A fitted model's guesses:

ML-r²SCAN with HSE06's shift predicts that amorphous Si64Mg36 oxynitride with 37% N (remark: a learned potential made the glass; this method failed a lab check) has a refractive index at 633 nm of 1.742.

ML-r²SCAN with HSE06's shift predicts that melt-quenched amorphous Bi12.6Nb11.5Ge7.1Al2.7O66 (remark: a learned potential made the glass; this method failed a lab check) has a refractive index at 633 nm of 2.144.

ML-r²SCAN with HSE06's shift predicts that melt-quenched amorphous Si27.5Al8.2Y3.5O37.1N23.7 (remark: a learned potential made the glass; this method failed a lab check) has a refractive index at 633 nm of 1.785.

ML-r²SCAN with HSE06's shift gives melt-quenched amorphous Zr23Ta7Ca3.3O66.7 (remark: a learned potential made the glass; this method failed a lab check) a refractive index at 633 nm of 2.146.

ML-r²SCAN with HSE06's shift gives amorphous Al79Zr8B8Si5 oxide (remark: a learned potential made the glass; this method failed a lab check) a refractive index at 633 nm of 1.706.

ML-r²SCAN with HSE06's shift gives melt-quenched amorphous B13.5P11.4Si8.8O66.3 (remark: a learned potential made the glass; this method failed a lab check) a refractive index at 633 nm of 1.497.

ML-r²SCAN with HSE06's shift gives amorphous Si74Zr13B9P4 oxide (remark: a learned potential made the glass; this method failed a lab check) a refractive index at 633 nm of 1.536.

ML-r²SCAN with HSE06's shift predicts that melt-quenched amorphous Ta25.1Nb3.4O71.4 (remark: a learned potential made the glass; this method failed a lab check) has a refractive index at 633 nm of 2.116.